Values estimated by a neural network for real and hypothetical materials.

[ML-r2SCAN] Al2Ge2O7 (space group P1), (001) surface, from the bulk band edges: E_vac − E_VBM = 8.7 eV